ML estimates for known or invented materials (not first-principles results):

[ML-r²SCAN] ErTa₂N₄ (erbium tantalum nitride) (Cmcm, orthorhombic), (010) facet: surface energy γ = 1.8 J/m2
[ML-r2SCAN+rVV10] CsCdInSe₂S (111) (Cmcm, orthorhombic), from the bulk band edges: VBM depth below vacuum = 5.2 eV
[ML-r²SCAN] Au₁₁Mo₅₅Ta₃₄ glass (remark: a learned potential made the glass): ρ = 13.3 g/cc
[ML-r2SCAN+rVV10 with HSE06 band edges] RhTe₂–MoSSe monolayer (Se side down) interface (remark: this method failed a lab check): n-type SBH = 1.2 eV